{"compound": "B6GaO18ScSr6", "space_group": "R-3", "method": "ML-r2SCAN", "κL (avg., isotopically pure, 300 K, r2SCAN-BTE) [W/(m K)]": 2.78}
{"compound": "LaO10Tc2Y", "space_group": "P-4m2", "system": "T/K = 300", "method": "ML-r2SCAN", "lattice contribution to thermal conductivity in the isotopically pure limit [W/(m K)]": 1.35}